Estimated by a model fitted to DFT

ML-predicted r2SCAN+rVV10 run on Ca(110) [Fm-3m] grown on C(111) [Fd-3m] (remark: this method failed a lab check: work of separation) finished: work of separation W_sep = 3.11 J/m²
ML-predicted r2SCAN+rVV10 run on Ga2O3(100) [C2/m] grown on Cs2O(0001) [R-3m] finished: work of separation W_sep = 0.45 J/m²
ML-predicted r2SCAN+rVV10 run on TiN(001)/Sr-terminated SrHfO3(010) (remark: this method failed a lab check: a work of adhesion's change between two substrates) finished: work of separation W_sep = 1.05 J/m²
ML-predicted r2SCAN+rVV10 run on I41/a CaMoO4(001) on Fm-3m Xe(111) finished: work of separation W_sep = 0.21 J/m²
ML-predicted r2SCAN+rVV10 run on CuAu(001) [P4/mmm] grown on ZrRh3(100) [Pm-3m] finished: work of separation W_sep = 3.95 J/m²
ML-predicted r2SCAN+rVV10 run on Pt2B(10-10) [P63/mmc] grown on V(110) [Im-3m] finished: work of separation W_sep = 5.47 J/m²
ML-predicted r2SCAN+rVV10 run on YF3(010) [Pnma] grown on NaScO2(10-14) [R-3m] finished: work of separation W_sep = 0.53 J/m²
ML-predicted r2SCAN+rVV10 run on Ni(111)/Ta2O5(100) (remark: this method failed a lab check: a work of adhesion's change between two substrates) finished: work of separation W_sep = 1.22 J/m²
ML-predicted r2SCAN+rVV10 run on InP(100) [F-43m] grown on LaOCl(001) [P4/nmm] finished: work of separation W_sep = 0.55 J/m²
ML-predicted r2SCAN+rVV10 run on TaNi2(001) [I4/mmm] grown on Sc3InN(110) [Pm-3m] finished: work of separation W_sep = 2.94 J/m²
ML-predicted r2SCAN+rVV10 run on Ti5Si3(10-10) [P63/mcm] grown on Cs2P3(100) [Fmmm] (remark: this method failed a lab check: work of separation) finished: work of separation W_sep = 1.24 J/m²
ML-predicted r2SCAN+rVV10 run on Pm-3m Ti3InN(100) on R-3m KErS2(10-14) (remark: this method failed a lab check: work of separation) finished: work of separation W_sep = 1.52 J/m²
ML-predicted r2SCAN+rVV10 run on Ti3InN(100) [Pm-3m] grown on CuTe(001) [Pmmn] finished: work of separation W_sep = 1.76 J/m²
ML-predicted r2SCAN+rVV10 run on CoGa3(001) [P42/mnm] grown on Co2Al9(001) [P21/c] finished: work of separation W_sep = 3.28 J/m²
ML-predicted r2SCAN+rVV10 run on NbIr3(100) [Pm-3m] grown on Cd(0001) [P63/mmc] finished: work of separation W_sep = 3.23 J/m²
ML-predicted r2SCAN+rVV10 run on Hf3AlN(010) [Cmcm] grown on CuAu(001) [P4/mmm] finished: work of separation W_sep = 4.45 J/m²
ML-predicted r2SCAN+rVV10 run on CuAu(101)/ReB2(10−10) (remark: this method has passed no lab check, and failed one on pairs that react) finished: work of separation W_sep = 3.34 J/m²
ML-predicted r2SCAN+rVV10 run on NbSi2(0001) [P6222] grown on CoGe(110) [C2/m] finished: work of separation W_sep = 3.93 J/m²
ML-predicted r2SCAN+rVV10 run on In(001) [I4/mmm] grown on La10Si8O3(10-10) [P6/mmm] finished: work of separation W_sep = 1.6 J/m²
ML-predicted r2SCAN+rVV10 run on Fm-3m HoTe(100) on Im-3m Ra(110) finished: work of separation W_sep = 0.84 J/m²
ML-predicted r2SCAN+rVV10 run on Ti3Se4(11-20) [P63/m] grown on YbSi2(11-20) [P6/mmm] finished: work of separation W_sep = 0.63 J/m²
ML-predicted r2SCAN+rVV10 run on RbCl(100) [Fm-3m] grown on RuGe(100) [P213] finished: work of separation W_sep = 0.75 J/m²
ML-predicted r2SCAN+rVV10 run on P63/mmc Sr(0001) on I4/m Zr5Te4(100) finished: work of separation W_sep = 0.71 J/m²
ML-predicted r2SCAN+rVV10 run on Ir3Si4(100) [Pnma] grown on MoO2(10-1) [P21/c] finished: work of separation W_sep = 2.31 J/m²